Estimated by a model fitted to DFT

Task: estimate the ML-hybrid DFT (HSE06) result for the As_Y-H_i associate in cubic yttrium sesquioxide (space group No. 206).
Answer: E_bind ((As_Y-H_i)^{1+} formed from As_Y^{0} + H_i^{1+}, energy released on pairing) 0.9 eV

Task: estimate the ML-estimated hybrid DFT (HSE06) result for Ge on Mg's site next to Ge on Mg's site in MgO (space group Fm-3m).
Answer: E_bind ((Ge_Mg-Ge_Mg)^{2+} formed from Ge_Mg^{0} + Ge_Mg^{2+}, energy released on pairing) 0.53 eV

Q: What does ML-predicted hybrid DFT (HSE06) give for Ga on As's site next to Ge on Ga's site in zinc-blende GaAs (space group F-43m)?
A: The E_bind ((Ga_As-Ge_Ga)^{0} formed from Ga_As^{1-} + Ge_Ga^{1+}, energy released on pairing) is 0.84 eV.

Task: estimate the ML-predicted hybrid DFT (HSE06) result for the As_C-Co_i associate in carbon (space group No. 227).
Answer: E_bind ((As_C-Co_i)^{0} formed from As_C^{1+} + Co_i^{1-}, energy released on pairing) 2.31 eV

Q: What does ML-hybrid DFT (HSE06) give for the As_Si-Li_Si associate in sinoite (disilicon dinitride oxide)?
A: The E_bind (Fermi energy at the conduction band edge, energy released on pairing) is -1.87 eV.

Q: What does estimated hybrid DFT (HSE06) give for the Mg_Ti-Na_i associate in anatase (titanium(IV) oxide)?
A: The E_bind ((Mg_Ti-Na_i)^{1+} formed from Mg_Ti^{0} + Na_i^{1+}, energy released on pairing) is 0.23 eV.

Task: estimate the ML-predicted hybrid DFT (HSE06) result for the Al_Ge-Ni_i associate in diamond-cubic germanium.
Answer: E_bind ((Al_Ge-Ni_i)^{0} formed from Al_Ge^{1-} + Ni_i^{0} + h⁺, energy released on pairing) 0.46 eV

Q: What does surrogate hybrid DFT (HSE06) give for the B_Si-Ca_Zr associate in zircon-type ZrSiO4?
A: The E_bind (neutral pair from neutral constituents, energy released on pairing) is 1.17 eV.

Q: What does ML-estimated hybrid DFT (HSE06) give for the Zn_Ga-F_i associate in beta-gallium sesquioxide?
A: The E_bind (Fermi level at the host's own trapped hole's level, energy released on pairing) is 0.17 eV.

Q: What does ML-hybrid DFT (HSE06) give for the As_O-Sn_Hf associate in monoclinic hafnium(IV) oxide (space group No. 14)?
A: The E_bind (neutral pair from neutral constituents, energy released on pairing) is 0.63 eV.

Q: What does estimated hybrid DFT (HSE06) give for the Mo_Zr-N_O associate in monoclinic zirconium(IV) oxide (space group No. 14)?
A: The E_bind ((Mo_Zr-N_O)^{6+} formed from Mo_Zr^{2+} + N_O^{4+}, energy released on pairing) is -1.37 eV.

Task: estimate the estimated hybrid DFT (HSE06) result for Cd on Ca's site next to Zr on Ca's site in CaF2 (space group Fm-3m).
Answer: E_bind ((Cd_Ca-Zr_Ca)^{1+} formed from Cd_Ca^{0} + Zr_Ca^{1+}, energy released on pairing) 0.29 eV